Approximate values: calculated results with some random noise added.

The predicted trap level Et − Ev (+2/0) for the P–P complex (P(Si)–P(Si)) in alpha-quartz silicon dioxide (remark: the host may rearrange around P_Si–P_Si(0)), using approximate PBE0, is 4.6 eV.
We report the approximate r²SCAN trap level Et − Ev (-1/-2) for the C–W complex (C(O)–W(Hf)) in monoclinic hafnia (remark: C_O–W_Hf can rearrange into a lower defect) as about 4.1 eV.
Estimated trap level Et − Ev (-1/-2) for B on Si's site next to Mg on Si's site in alpha-quartz SiO2 (P3221) (approximate PBE0): about 4.3 eV.
System: the Al–B complex (Al(C)–B(C)) in cubic carbon (Fd-3m, #227); functional: approximate HSE06; trap level Et − Ev (-1/-2): about 4.4 eV.
[approximate r²SCAN] The trap level Et − Ev (-2/-4) for the Si–Sr complex (Si(Hf)–Sr(Hf)) in polar orthorhombic hafnia (Pca21, #29) (remark: some electrons of Si_Hf–Sr_Hf(-4) may be the host's own) is about 4.22 eV.
For reference, the approximate r²SCAN trap level Et − Ev (0/-2) for C on Si's site next to interstitial O in 4H-SiC (P63mc) (remark: C_Si–O_i can rearrange into a lower defect; at or just beyond a band edge in HSE06) is about 2.06 eV.
